Machine-learning estimates, not calculations

compound, space group, system, method, remark, result
c-Si, -, "nearest-neighbor pair of an extra, interstitial Na atom and a C atom at an interstitial site", surrogate HSE06, shallow levels aren't counted, "+1/0 level, VBM-referenced 0.59 eV"
bromellite (BeO), -, Si_Be-Li_i complex, ML-HSE06, shallow levels aren't counted, transition level above valence band (+3/+1) 5.31 eV
polar orthorhombic HfO2, -, Mg-on-Hf substitution next to a single Fe interstitial, ML-predicted HSE06, shallow levels aren't counted, energy of the -2/-4 transition above the valence band top 5.74 eV
rhombohedral LaAlO3, -, K on Al's site next to W on Al's site, ML-predicted HSE06, shallow levels aren't counted, transition level above valence band (-1/-2) 4.78 eV
zinc-blende InP, F-43m, K on In's site next to Re on In's site, ML-predicted HSE06, shallow levels aren't counted, E(+1/0) − E_VBM 0.13 eV
β-Ga2O3, -, nearest-neighbour configuration of one Lu atom in place of a host Ga atom and the Li-on-Ga substitution, ML-HSE06, shallow levels aren't counted, E(-1/-2) − E_VBM 1.72 eV
4H-SiC, -, I substituting for Si paired with a Cl atom at an interstitial site, surrogate HSE06, shallow levels aren't counted, energy of the 0/-1 transition above the valence band top 2.69 eV
fluorite CaF2, -, complex of C at a F site and substitutional W on the Ca sublattice, surrogate HSE06, shallow levels aren't counted, +3/+2 level relative to the VBM 3.34 eV
wurtzite AlN, P63mc, Ag_Al-Si_N pair, ML-predicted HSE06, shallow levels aren't counted, -1/-2 ionization level above the VBM 3.49 eV
bixbyite In2O3, -, Be_i-O_i pair, ML-estimated HSE06, shallow levels aren't counted, energy of the +2/0 transition above the valence band top 1.44 eV
cubic Y2O3, Ia-3, substitutional As on the O sublattice paired with a Na atom occupying an Y site, estimated HSE06, shallow levels aren't counted, ε(+4/+3) above the valence band maximum 0.56 eV
zinc-blende GaAs, -, C on Ga's site next to Ge on Ga's site, ML-HSE06, shallow levels aren't counted, ε(+2/0) referenced to the valence band edge 0.97 eV
zinc-blende AlAs, F-43m, first-neighbour pair formed by the Nb_Al substitutional defect and Na on the Al sublattice, ML-estimated HSE06, shallow levels aren't counted, transition level for -1/-2 relative to the VBM 1.82 eV
HfZrO4, Pc, "Sc on Hf's site next to Si on Zr's site, an ordered alloy", estimated HSE06, shallow levels aren't counted, location of ε(-1/-2) above the valence band edge 5.17 eV
BN, F-43m, As on B's site next to Cu on B's site, surrogate HSE06, shallow levels aren't counted, E(+1/0) − E_VBM 1.82 eV
monoclinic ZrO2, P21/c, Hf atom occupying a Zr site paired with interstitial Mn, surrogate HSE06, shallow levels aren't counted, energy of the +2/+1 transition above the valence band top 2.72 eV